Estimates for ideal, clean interfaces

* Fe(110) on TiSi2(111) (C49 structure): ML-r2SCAN+rVV10 (remark: this method has passed no lab check, and failed one on pairs that react) ideal work of separation (W_sep) 4 J/m2
* film of Li3P(0001) on Te(10-10): ML-r2SCAN+rVV10 separation work 0.59 J/m2
* film of TiGe2(111) on Ta3B2(100): ML-r2SCAN+rVV10 separation work 3.85 J/m2
* film of FeNi(101) on cubic GaN(110): ML-r2SCAN+rVV10 (remark: this method failed a lab check: work of separation) separation work 2.81 J/m2
* film of Ni2Ge(100) on ThSe(100): ML-r2SCAN+rVV10 separation work 2.13 J/m2
* F-43m InP(110) on R-3m RbNdSe2(0001): ML-r2SCAN+rVV10 separation work 0.23 J/m2
* film of HfGe2(001) on PrHg(110): ML-r2SCAN+rVV10 separation work 1.92 J/m2
* film of Cu3VS4(110) on Si3Ge(112) [diamond structure (110)]: ML-r2SCAN+rVV10 separation work 1.25 J/m2
* film of W5Si3(100) on NaH(100): ML-r2SCAN+rVV10 (remark: this method failed a lab check: work of separation) separation work 1.62 J/m2
* V2O5(001)/Co(0001) interface: ML-r2SCAN+rVV10 (remark: this method failed a lab check: a work of adhesion's change between two substrates) ideal work of separation (W_sep) 1.35 J/m2
* film of NbGe2(10-11) on Pd(111): ML-r2SCAN+rVV10 separation work 3.75 J/m2
* film of Ti2AlN(0001) on MoGe2(101): ML-r2SCAN+rVV10 separation work 4.49 J/m2
* Pm-3m MgAg(110) on Pm-3m CoAl(110): ML-r2SCAN+rVV10 separation work 2.77 J/m2
* P-3m1 Ni2In3(0001) on P42/mnm TaO2(110): ML-r2SCAN+rVV10 separation work 1.19 J/m2
* P63/mmc Ru(0001) on Pm-3m FeCo(110): ML-r2SCAN+rVV10 separation work 5.26 J/m2
* film of HoRh(100) on MgPd(110): ML-r2SCAN+rVV10 separation work 2.96 J/m2
* film of PtCoO2(0001) on Th(111): ML-r2SCAN+rVV10 separation work 6.18 J/m2
* film of hexagonal La(0001) on Li2O(111): ML-r2SCAN+rVV10 (remark: this method failed a lab check: work of separation) separation work 0.48 J/m2
* film of Zr5Te4(110) on Hf(10-11): ML-r2SCAN+rVV10 separation work 2.01 J/m2
* film of Cd(10-10) on Pd7Se4(010): ML-r2SCAN+rVV10 separation work 2.09 J/m2
* film of Ni3S2(10-11) on NiB(111): ML-r2SCAN+rVV10 separation work 1.67 J/m2
* film of CdSnAs2(110) on Cu2HgSiTe4(110): ML-r2SCAN+rVV10 separation work 0.78 J/m2
* Pm-3m ZrIr3(100) on R-3m KDyS2(10-14): ML-r2SCAN+rVV10 (remark: this method failed a lab check: work of separation) separation work 1.81 J/m2
* film of Mo3Si(111) on GaS(0001): ML-r2SCAN+rVV10 (remark: this method failed a lab check: work of separation) separation work 1.26 J/m2